Compound & Space group & Functional & Hydrostatic bulk modulus [GPa] \\
\hline
Mg$_2$MnSiN$_4$ & P2/m & ML-DFT (r2SCAN) & 223 \\